Estimated by a model fitted to DFT

ML-estimated r2SCAN+rVV10 gives Cs2S(001) [Pnma] covered by AuSn(10-10) [P63/mmc] (remark: this method failed a lab check: work of separation) an ideal work of separation of 0.76 J/m^2. ML-estimated r2SCAN+rVV10 predicts that RuAl(110)/O-ended PtCoO2(01−11) (remark: this method has passed no lab check, and failed one on pairs that react) has an ideal work of separation of 2.93 J/m^2. ML-estimated r2SCAN+rVV10 gives I41/amd Sn(110) on P-6m2 WC(10-10) an ideal work of separation of 2.18 J/m^2. ML-estimated r2SCAN+rVV10 predicts that Be(0001)/WSi2(001) (remark: this method has passed no lab check, and failed one on pairs that react) has an ideal work of separation of 2.46 J/m^2. ML-estimated r2SCAN+rVV10 predicts that NbAs(001) [I41md] covered by LiGa(100) [Fd-3m] has an ideal work of separation of 2.76 J/m^2. ML-estimated r2SCAN+rVV10 predicts that Y2Si2O7(110) [C2/m] covered by TiSi2(021) [Cmcm] (remark: this method failed a lab check: work of separation) has an ideal work of separation of 0.88 J/m^2. ML-estimated r2SCAN+rVV10 predicts that SrRuO3(010) [Pnma] covered by ZrTe(10-10) [P-6m2] has an ideal work of separation of 1.32 J/m^2. ML-estimated r2SCAN+rVV10 predicts that Pmc21 InGaN2(010) [wurtzite (10-10)] on Pbcm TlF(100) has an ideal work of separation of 0.65 J/m^2. ML-estimated r2SCAN+rVV10 predicts that V3Sb(100) [Pm-3n] covered by Ta4N5(001) [I4/m] has an ideal work of separation of 3.29 J/m^2. ML-estimated r2SCAN+rVV10 gives Pt2Si3(0001) [P63/mmc] covered by YZn(111) [Pm-3m] an ideal work of separation of 3.16 J/m^2. ML-estimated r2SCAN+rVV10 gives CuBS2(101) [I-42d] covered by BeS(110) [F-43m] an ideal work of separation of 0.59 J/m^2. ML-estimated r2SCAN+rVV10 predicts that SnNb2O6(001) [C2/c] covered by V2AlC(0001) [P63/mmc] (remark: this method failed a lab check: work of separation) has an ideal work of separation of 2.74 J/m^2. ML-estimated r2SCAN+rVV10 gives NdSb(100) [Fm-3m] covered by Sc3InN(111) [Pm-3m] an ideal work of separation of 1.54 J/m^2. ML-estimated r2SCAN+rVV10 predicts that NbTe4(100) [P4/mcc] covered by LaPb3(110) [Pm-3m] has an ideal work of separation of 1.04 J/m^2. ML-estimated r2SCAN+rVV10 gives MgPd(100) [Pm-3m] covered by Nb3Sn(111) [Pm-3n] an ideal work of separation of 3.52 J/m^2. ML-estimated r2SCAN+rVV10 predicts that ZrSiO4(100) [I41/amd] covered by Mo2GaC(10-10) [P63/mmc] (remark: this method failed a lab check: work of separation) has an ideal work of separation of 0.57 J/m^2. ML-estimated r2SCAN+rVV10 gives Ca4Sb2O(001) [I4/mmm] covered by ZrGeO4(001) [I41/a] an ideal work of separation of 0.79 J/m^2. ML-estimated r2SCAN+rVV10 predicts that ThP(100) [Fm-3m] covered by PaAs(100) [Fm-3m] has an ideal work of separation of 2.47 J/m^2. ML-estimated r2SCAN+rVV10 predicts that MgPd(100) [Pm-3m] covered by ZrGe2(021) [Cmcm] has an ideal work of separation of 2.84 J/m^2. ML-estimated r2SCAN+rVV10 gives Pmn21 Cu2MgSiS4(010) on Pmn21 Cu2ZnSiS4(010) an ideal work of separation of 0.85 J/m^2. ML-estimated r2SCAN+rVV10 gives LaN(100) [Fm-3m] covered by BaTe3(001) [P-421m] an ideal work of separation of 0.72 J/m^2. ML-estimated r2SCAN+rVV10 predicts that Al(111)/SnO(001) (remark: this method failed a lab check: a work of adhesion's change between two substrates) has an ideal work of separation of 0.54 J/m^2. ML-estimated r2SCAN+rVV10 gives C(0001) [P63/mmc] covered by CoGa(110) [Pm-3m] an ideal work of separation of 0.35 J/m^2. ML-estimated r2SCAN+rVV10 predicts that R-3m Ba2PCl(10-14) on P42/mnm SnO2(110) has an ideal work of separation of 1.45 J/m^2. ML-estimated r2SCAN+rVV10 predicts that P63/mmc Ti2AlN(0001) on I4/mcm Zr2Ni(110) has an ideal work of separation of 3.98 J/m^2. ML-estimated r2SCAN+rVV10 gives MgO2H2(0001) [P-3m1] covered by CaZn2As2(0001) [P-3m1] an ideal work of separation of 0.37 J/m^2. ML-estimated r2SCAN+rVV10 gives CdSe(10-10) [P63mc] covered by MnAl(001) [P4/mmm] (remark: this method failed a lab check: work of separation) an ideal work of separation of 1.37 J/m^2. ML-estimated r2SCAN+rVV10 predicts that P(010) [Cmce] covered by Nb4N5(001) [I4/m] (remark: this method failed a lab check: work of separation) has an ideal work of separation of 0.86 J/m^2. ML-estimated r2SCAN+rVV10 gives SiGe(110) [F-43m] covered by NiF2(110) [P42/mnm] an ideal work of separation of 1.09 J/m^2. ML-estimated r2SCAN+rVV10 gives Li3Sb(111) [Fm-3m] covered by C(111) [Fd-3m] an ideal work of separation of 1.94 J/m^2. ML-estimated r2SCAN+rVV10 predicts that SmRh(100) [Pm-3m] covered by MoSi2(101) [I4/mmm] has an ideal work of separation of 4.42 J/m^2. ML-estimated r2SCAN+rVV10 predicts that SrCaGe(001) [Pnma] covered by Si2N2O(110) [Cmc21] has an ideal work of separation of 1.66 J/m^2.